PbTi0.75Hf0.25O3/AgTaO3 heterojunction on SrTiO3(001) | an ML model of a dielectric-dependent hybrid with spin–orbit coupling (remark: this method failed a lab check) | electron barrier from the first layer into the second 0.36 eV
BaSnO3/SrSn0.5Zr0.5O3 heterojunction on LaLuO3(001) | an ML model of a dielectric-dependent hybrid with spin–orbit coupling (remark: this method failed a lab check) | electron barrier from the first layer into the second 3.46 eV
β-Al1.25Ga0.75O3/β-Al1.5In0.25Ga0.25O3 on β-Ga2O3(001) | an ML model of a dielectric-dependent hybrid with spin–orbit coupling (remark: this method failed a lab check) | electron barrier from the first layer into the second -0.22 eV
Bi0.5La0.5AlO3/PbTiO3 heterojunction on AgTa0.25Nb0.75O3(001) | an ML model of a dielectric-dependent hybrid with spin–orbit coupling (remark: this method failed a lab check) | electron barrier from the first layer into the second -0.88 eV
Ag0.5K0.5TaO3/PbTi0.5Sn0.5O3 heterojunction on KTaO3(001) | an ML model of a dielectric-dependent hybrid with spin–orbit coupling (remark: this method failed a lab check) | electron barrier from the first layer into the second 0.29 eV
β-Ga2O3/β-AlGa0.75In0.25O3 heterojunction on β-Al1.5Ga0.5O3(−201) | an ML model of a dielectric-dependent hybrid with spin–orbit coupling (remark: this method failed a lab check) | electron barrier from the first layer into the second 0.61 eV
β-Al0.75In0.5Ga0.75O3/β-Al0.25Ga1.75O3 on β-AlIn0.25Ga0.75O3(−201) | an ML model of a dielectric-dependent hybrid with spin–orbit coupling (remark: this method failed a lab check) | electron barrier from the first layer into the second -0.02 eV
Ca0.5Pb0.5Zr0.75Sn0.25O3/Bi0.5La0.5LuO3 heterojunction on SrSnO3(001) | an ML model of a dielectric-dependent hybrid with spin–orbit coupling (remark: this method failed a lab check) | electron barrier from the first layer into the second -0.51 eV
NaSbO3/Ca0.5Pb0.5SnO3 on BiAl0.5Y0.5O3(001) | an ML model of a dielectric-dependent hybrid with spin–orbit coupling (remark: this method failed a lab check) | electron barrier from the first layer into the second 1.66 eV
β-Lu1.5Al0.5O3/β-Ga1.75In0.25O3 heterojunction on β-Al0.25Ga1.75O3(001) | an ML model of a dielectric-dependent hybrid with spin–orbit coupling (remark: this method failed a lab check) | electron barrier from the first layer into the second -1.98 eV
β-Ga1.75In0.25O3/β-Al0.75In0.5Ga0.75O3 heterojunction on β-Lu2O3(−201) | an ML model of a dielectric-dependent hybrid with spin–orbit coupling (remark: this method failed a lab check) | electron barrier from the first layer into the second 0.33 eV
β-Al0.25In0.5Ga1.25O3/β-Al1.25In0.25Ga0.5O3 heterojunction on β-Al0.75In0.5Ga0.75O3(−201) | an ML model of a dielectric-dependent hybrid with spin–orbit coupling (remark: this method failed a lab check) | electron barrier from the first layer into the second 0.64 eV